Surrogate-model predictions

silicon, Bi_Si-Co_i complex / estimated HSE06 / binding energy (positive if they attract) (Fermi level at mid-gap): -0.42 eV
2H-AlN, O_N-P_N complex / estimated HSE06 / fixed-charge binding energy (q = +3): -0.77 eV
wurtzite GaN (space group P63mc), substitutional Fe on the Ga site directly beside a single Mn atom replacing Ga / ML-HSE06 / binding energy (positive if they attract) (Fe_Ga(0) + Mn_Ga(+2) → Fe_Ga–Mn_Ga(+2)): 0.06 eV
beta-Si3N4 (space group P63/m), one P atom in place of a host Si atom as a nearest neighbour of the Ta-on-Si substitution / ML-predicted HSE06 / complex binding energy with E_F at mid-gap: -0.4 eV
β-Ga2O3, F_O-Sc_Ga complex / ML-HSE06 / neutral-state association energy: 0.08 eV
zinc-blende SiC, one Ge atom in place of a host Si atom and Te at a site normally held by Si on neighbouring sites / ML-predicted HSE06 / binding energy (positive if they attract) (Ge_Si(0) + Te_Si(+2) → Ge_Si–Te_Si(+2)): -0.08 eV
crystalline InGaZnO4, with Ga and Zn ordered in rows, nearest-neighbour pair of K occupying one Ga site and Zn at a site normally held by Ga / ML-predicted HSE06 / E_B (neutral): 0.62 eV
wurtzite ZnO, one H atom in an interstitial position next to Re substituting for Zn / estimated HSE06 / binding energy of the neutral pair: -0.23 eV
α-Al2O3 (space group R-3c), interstitial Fe atom and Cl occupying one O site on neighbouring sites / ML-HSE06 / complex binding energy, Cl_O(+1) + Fe_i(+2) → Cl_O–Fe_i(+3): -0.62 eV
quartz-type GeO2, first-neighbour pair formed by substitutional Ga on the Ge site and the Zr-on-Ge substitution / estimated HSE06 / reaction energy gain for Ga_Ge(+1) + Zr_Ge(0) → Ga_Ge–Zr_Ge(+1): 0.45 eV
HfO2 (space group Pca21), substitutional Mo on the Hf sublattice paired with a vacant Hf site / surrogate HSE06 / fixed-charge binding energy (q = -3): 1.09 eV
HfZrO4 (space group Pc), nearest-neighbour configuration of an interstitial N atom and F occupying one O site, an ordered alloy / ML-predicted HSE06 / binding energy when E_F lies at mid-gap: 0.48 eV
cubic Sc2O3, single Ga atom replacing O as a nearest neighbour of a single Cu interstitial / surrogate HSE06 / stabilization energy of the pair in Ga_O(+3) + Cu_i(+1) → Ga_O–Cu_i(+4): -0.02 eV
SiGe, ordered as zinc blende (the real alloy is random), nearest-neighbor pair of Pt in place of one Si atom and P substituting for Ge / ML-estimated HSE06 / association energy for P_Ge(+1) + Pt_Si(0) → P_Ge–Pt_Si(+1): 0.5 eV
tetragonal SrTiO3 (space group I4/mcm), Te-on-O substitution with the F interstitial as its nearest neighbour / ML-estimated HSE06 / reaction energy gain for Te_O(+2) + F_i(-1) → Te_O–F_i(+1): 0.78 eV
sinoite (Si2N2O), nearest-neighbour pair of the Si monovacancy and the Sn-on-Si substitution / ML-HSE06 / neutral complex dissociation energy: 1.25 eV
C (space group Fd-3m), Mg on the C sublattice in the first coordination shell of substitutional Au on the C site / ML-estimated HSE06 / equilibrium binding energy at the valence band's top: 5.49 eV
bixbyite Y2O3, 1NN complex of the Be_Y substitutional defect with the S-on-O substitution / estimated HSE06 / binding energy associated with Be_Y(0) + S_O(+4) → Be_Y–S_O(+4): 3.11 eV
diamond-cubic Ge (space group Fd-3m), I occupying one Ge site adjacent to an extra C atom between lattice sites / ML-predicted HSE06 / neutral-state association energy: 1.46 eV
2H-MoS2 (space group P63/mmc), nearest-neighbor pair of a Re_Mo substitution and Mg in place of one Mo atom / ML-predicted HSE06 / fixed-charge binding energy for Mg_Mo(-1) + Re_Mo(+1) → Mg_Mo–Re_Mo(0): 0.64 eV
rock-salt MgO, Ni_i-O_i pair / estimated HSE06 / binding energy (positive if they attract) (between neutral defects): 0.77 eV
zinc-blende InP, nearest-neighbour configuration of a single La atom replacing In and an extra H atom between lattice sites / ML-predicted HSE06 / binding energy of the neutral pair: 0.27 eV
zinc-blende GaAs, single Ti atom replacing Ga as a nearest neighbour of Be at an interstitial site / ML-predicted HSE06 / neutral binding energy: 0.43 eV
cuprite (Cu2O), Al_Cu-V_O complex / ML-HSE06 / fixed-charge binding energy (q = +1): -0.1 eV
monoclinic ZrO2, Be_Zr-Lu_Zr pair / estimated HSE06 / pair binding energy at total charge 0: 1.04 eV
zinc-blende BAs, Al atom occupying a B site next to a vacant B site / ML-predicted HSE06 / binding energy with the Fermi level at mid-gap: 0.56 eV
tetragonal SnO, single Cu atom replacing Sn adjacent to one P atom in place of a host Sn atom / estimated HSE06 / binding energy associated with Cu_Sn(-1) + P_Sn(+1) → Cu_Sn–P_Sn(0): 0.53 eV
zinc-blende ZnTe, gallium at a zinc site next to a N_i interstitial / ML-predicted HSE06 / pair binding energy (Ga_Zn(+1) + N_i(0) → Ga_Zn–N_i(+1)): 0.28 eV
bulk 2H-WSe2, B_W-Sc_W complex / ML-HSE06 / binding energy (positive if they attract) (B_W(-1) + Sc_W(0) → B_W–Sc_W(-1)): 0.87 eV
α-quartz SiO2, nearest-neighbor pair of a Be interstitial and a Zn_Si substitution / ML-HSE06 / binding energy of the pair in charge state -1: 3.21 eV
zinc-blende CdTe, P on the Cd site paired with Si on the Cd site / ML-HSE06 / pair binding energy for a Fermi level at mid-gap: -0.2 eV
In0.5Ga0.5As, with In and Ga in alternate (001) planes (the real alloy is mostly random), C_As substitutional defect directly beside Mg at a site normally held by Ga / ML-HSE06 / Fermi-level-dependent binding energy at mid-gap: -0.14 eV